MgSe [P63mc, No. 186], dysprosium-on-magnesium substitution (Dy_Mg); ML-r2SCAN+rVV10 with HSE06 band edges (remark: further charges may be stable; 4f levels left out); donor level (+/0) above E_v 3.4 eV
Sn(100)–wurtzite-structured ZnO(11−20) interface; ML-r2SCAN+rVV10 with HSE06 band edges; electron injection barrier -0.1 eV
In0.3125Ga0.6875As0.1875Sb0.8125/In0.625Al0.125Ga0.25As heterojunction, (110) orientation, at the in-plane lattice constant of GaSb; ML-HSE06+SOC (remark: this method failed a lab check); barrier height for electrons going from In0.3125Ga0.6875As0.1875Sb0.8125 to In0.625Al0.125Ga0.25As -0.6 eV
melt-quenched amorphous Si20Te75Se5; ML-r2SCAN with HSE06's shift (remark: a learned potential made the glass; this method failed a lab check); estimated Tauc gap 0.8 eV
CdErRbTe3 [Cmcm, No. 63]; ML-r2SCAN and r2SCAN+rVV10; static ε_r 12
Fd-3m ScNi2(111) on Fddd TiSi2(111), fit 2; ML-r2SCAN+rVV10 (remark: this method failed a lab check); ideal work of separation 3.8 J m-2
GaAlAs2 [I-42d], (101) surface, from the bulk band edges; ML-r2SCAN meta-GGA; ionization potential (IP) 5.1 eV
Cr3Ge2Ni14O48P6Rh [P-1, No. 2]; ML-r2SCAN+U; m_h* 8 m_0
Al2Ir [I4/mcm, No. 140], aluminum vacancy (V_Al) diffusion, path: the easiest; ML-r2SCAN on a learned potential's paths; E_mig 0.7 eV
Cu8Ni7Sr3 [Pbcn, No. 60]; ML-r2SCAN meta-GGA (remark: without LO-TO splitting); highest-frequency Γ mode without LO–TO splitting 296 cm⁻¹
GaAs0.625P0.375/Si0.3125Ge0.6875 on In0.25Ga0.75As(110); ML-HSE06+SOC (remark: this method failed a lab check); barrier height for electrons going from GaAs0.625P0.375 to Si0.3125Ge0.6875 -0.1 eV
GaAs0.875P0.125/In0.4375Ga0.5625As heterojunction, (001) orientation, at the in-plane lattice constant of GaAs; ML-HSE06+SOC (remark: this method failed a lab check); barrier height for holes going from GaAs0.875P0.125 to In0.4375Ga0.5625As -0.2 eV
Ge7MnPt3Te22 [C2/m, No. 12]; ML-r2SCAN+rVV10; plasma frequency 1.5 eV
Li2HgSiSe4 [P21], neutral Se vacancy, Se-rich; ML-r2SCAN+rVV10; E_f 1.9 eV
La2Pd2Bi [P4/mbm]; ML-r2SCAN+rVV10; bulk modulus K 80 GPa
film of hexagonal PbI2(0001) [4H polytype] on orthorhombic AlInN2(010) [wurtzite (10-10)]; ML-r2SCAN+rVV10 with HSE06 band edges; barrier height for holes going from PbI2 to AlInN2 -0.9 eV